# Machine-learning estimates for known or invented materials (not calculations)

At the ML-r2SCAN with HSE06's shift level, amorphous 86.9B2O3·13.1BaO (remark: a learned potential made the glass; this method failed a lab check) shows an estimated Tauc bandgap E_g of 7.4 eV.